Estimates for ideal, clean interfaces

ZrB2 (0001) grown on HoTl (111) was studied in surrogate r2SCAN+rVV10, where its W_sep equals 3.92 J m⁻².
Within surrogate r2SCAN+rVV10, C2/c BiVO4(010) on Fm-3m RbCl(100) is found to have a W_sep of 0.32 J m⁻².
Within surrogate r2SCAN+rVV10, CoSi (111) grown on K2S (111) (remark: this method failed a lab check: work of separation) is found to have a W_sep of 0.6 J m⁻².
TiAl3 (101) grown on NiS (02-21) was studied in surrogate r2SCAN+rVV10, where its W_sep equals 3.16 J m⁻².
Within surrogate r2SCAN+rVV10, I4/mmm Pt2Si(100) on Pnma Sb2Se3(100) (remark: this method failed a lab check: work of separation) is found to have a W_sep of 0.96 J m⁻².
Within surrogate r2SCAN+rVV10, TiIr3 (111) grown on Hf2N2S (0001) (remark: this method failed a lab check: work of separation) is found to have a W_sep of 2.67 J m⁻².
Within surrogate r2SCAN+rVV10, TaIr3 (100) grown on fcc Co (111) is found to have a W_sep of 5.25 J m⁻².
hexagonal MoS2 (0001) grown on VS4 (11-1) was studied in surrogate r2SCAN+rVV10, where its W_sep equals 0.3 J m⁻².